TiO$_2$ (Pbca), interstitial H ($\mathrm{H_{i}}$)
functional: an ML model of the study of a defect (r2SCAN, against HSE06's band edges, with one trapped carrier's self-interaction removed)
remark: further charges may be stable
E$_{form}$ (mid-gap Fermi level, growth conditions favoring the defect): -0.4 eV

C$_{14}$H$_8$CuN$_8$ (Cc), H on the Cu site ($\mathrm{H_{Cu}}$), in the growth that favours it most
functional: ML-r2SCAN with HSE06 band edges
remark: further charges may be stable
ΔH$_f$ (E$_F$ = E$_{VBM}$ + E$_g$/2): 1.4 eV

Hf3GeO8 (P-43m), Ta on Hf's site, in the growth that favours it most
functional: ML-r2SCAN with HSE06 band edges
remark: further charges may be stable
ΔH$_f$ (E$_F$ = E$_{VBM}$ + E$_g$/2): 0.5 eV

Ga$_2$CdSe$_2$S$_2$ (R$\bar{3}$m), Cd on the Ga site ($\mathrm{Cd_{Ga}}$), in the growth that favours it most
functional: ML-r2SCAN+rVV10 with HSE06 band edges
remark: further charges may be stable
ΔH$_f$ (E$_F$ = E$_{VBM}$ + E$_g$/2): 0.5 eV

GaSbO4 (Pnna), interstitial N
functional: an ML model of the study of a defect (r2SCAN, against HSE06's band edges)
remark: further charges may be stable
E$_{form}$ (mid-gap Fermi level, growth conditions favoring the defect): 5.5 eV

Y$_2$K$_5$Si$_4$O$_{13}$F (P2$_1$/m), interstitial Rh ($\mathrm{Rh_{i}}$), in the growth that favours it most
functional: ML-r2SCAN with HSE06 band edges
remark: further charges may be stable
ΔH$_f$ (E$_F$ = E$_{VBM}$ + E$_g$/2): 3.7 eV

BaSi$_2$PN$_5$ (P2$_1$2$_1$2$_1$), N vacancy ($\mathrm{V_{N}}$), in the growth that favours it most
functional: ML-r2SCAN with HSE06 band edges
remark: further charges may be stable
ΔH$_f$ (E$_F$ = E$_{VBM}$ + E$_g$/2): 2.1 eV

SnHf$_3$Ba$_4$O$_{12}$ (P$\bar{1}$), C-on-O substitution ($\mathrm{C_{O}}$), in the growth that favours it most
functional: ML-r2SCAN with HSE06 band edges
remark: further charges may be stable
ΔH$_f$ (E$_F$ = E$_{VBM}$ + E$_g$/2): 4.8 eV

Cr$_2$CdO$_4$ (Fd$\bar{3}$m), interstitial O ($\mathrm{O_{i}}$), in the growth that favours it most
functional: ML-r2SCAN with HSE06 band edges
remark: further charges may be stable
ΔH$_f$ (E$_F$ = E$_{VBM}$ + E$_g$/2): 2.8 eV

MoMgO$_4$ (P2/c), interstitial Cl ($\mathrm{Cl_{i}}$)
functional: an ML model of the study of a defect (r2SCAN, against HSE06's band edges, with one trapped carrier's self-interaction removed)
remark: further charges may be stable
E$_{form}$ (mid-gap Fermi level, growth conditions favoring the defect): 5.1 eV

ScCuBaS$_2$Se (P2$_1$/c), Zn-on-Sc substitution ($\mathrm{Zn_{Sc}}$), in the growth that favours it most
functional: ML-r2SCAN+rVV10 with HSE06 band edges
remark: further charges may be stable
ΔH$_f$ (E$_F$ = E$_{VBM}$ + E$_g$/2): 0.6 eV

CuCrTiO4 (P-1), V on Ti's site
functional: an ML model of the study of a defect (r2SCAN, against HSE06's band edges, with one trapped carrier's self-interaction removed)
remark: further charges may be stable
E$_{form}$ (mid-gap Fermi level, growth conditions favoring the defect): 0.1 eV

Sn$_2$Th$_2$Hf$_3$Li$_4$S$_{14}$ (C2/m), interstitial Hf ($\mathrm{Hf_{i}}$), in the growth that favours it most
functional: ML-r2SCAN+rVV10 with HSE06 band edges
remark: further charges may be stable
ΔH$_f$ (E$_F$ = E$_{VBM}$ + E$_g$/2): 0.5 eV

Ra2SnO4 (I4/mmm), interstitial H
functional: an ML model of the study of a defect (r2SCAN, against HSE06's band edges)
remark: further charges may be stable
E$_{form}$ (mid-gap Fermi level, growth conditions favoring the defect): 0.4 eV

Sb$_3$AlSn$_2$Se$_8$ (C2/m), Sb on the Al site ($\mathrm{Sb_{Al}}$), in the growth that favours it most
functional: ML-r2SCAN+rVV10 with HSE06 band edges
remark: further charges may be stable
ΔH$_f$ (E$_F$ = E$_{VBM}$ + E$_g$/2): 0.1 eV

InMg$_3$Ca$_3$Ba$_3$P$_7$ (P3m1), interstitial Ag ($\mathrm{Ag_{i}}$)
functional: an ML model of the study of a defect (r2SCAN, against HSE06's band edges)
remark: further charges may be stable
E$_{form}$ (mid-gap Fermi level, growth conditions favoring the defect): 1.2 eV

TiHfPbBaS$_6$ (P2$_1$/m), Nb-on-Hf substitution ($\mathrm{Nb_{Hf}}$), in the growth that favours it most
functional: ML-r2SCAN+rVV10 with HSE06 band edges
remark: further charges may be stable
ΔH$_f$ (E$_F$ = E$_{VBM}$ + E$_g$/2): 0.4 eV

ZnSe (P6$_3$mc), Na-on-Zn substitution ($\mathrm{Na_{Zn}}$)
functional: an ML model of the study of a defect (r2SCAN, against HSE06's band edges, with one trapped carrier's self-interaction removed)
remark: further charges may be stable
E$_{form}$ (mid-gap Fermi level, growth conditions favoring the defect): 0.4 eV

Gd13Sc3S18O6 (R-3), Na on Gd's site
functional: an ML model of the study of a defect (r2SCAN+rVV10, against HSE06's band edges, with one trapped carrier's self-interaction removed)
remark: further charges may be stable
E$_{form}$ (mid-gap Fermi level, growth conditions favoring the defect): 0.4 eV

Bi$_5$SnRbK$_5$Cs$_5$ (P$\bar{6}$m2), Ni-on-Cs substitution ($\mathrm{Ni_{Cs}}$), in the growth that favours it most
functional: ML-r2SCAN+rVV10 with HSE06 band edges
remark: further charges may be stable
ΔH$_f$ (E$_F$ = E$_{VBM}$ + E$_g$/2): 2.1 eV

BiS$_2$ (C2/m), Ru-on-Bi substitution ($\mathrm{Ru_{Bi}}$)
functional: an ML model of the study of a defect (r2SCAN+rVV10, against HSE06's band edges)
remark: further charges may be stable
E$_{form}$ (mid-gap Fermi level, growth conditions favoring the defect): 2.2 eV

ordered Cd$_{0.2}$Zn$_{0.8}$O (I$\bar{4}$m2), Au-on-Cd substitution ($\mathrm{Au_{Cd}}$), in the growth that favours it most
functional: ML-r2SCAN with HSE06 band edges
remark: further charges may be stable
ΔH$_f$ (E$_F$ = E$_{VBM}$ + E$_g$/2): 1.7 eV

HfMgSe$_3$ (Fddd), interstitial Mg ($\mathrm{Mg_{i}}$), in the growth that favours it most
functional: ML-r2SCAN+rVV10 with HSE06 band edges
remark: further charges may be stable
ΔH$_f$ (E$_F$ = E$_{VBM}$ + E$_g$/2): -0.7 eV

Mg$_2$Ge (Fm$\bar{3}$m), Sb-on-Ge substitution ($\mathrm{Sb_{Ge}}$), in the growth that favours it most
functional: ML-r2SCAN with HSE06 band edges
remark: further charges may be stable
ΔH$_f$ (E$_F$ = E$_{VBM}$ + E$_g$/2): 0.1 eV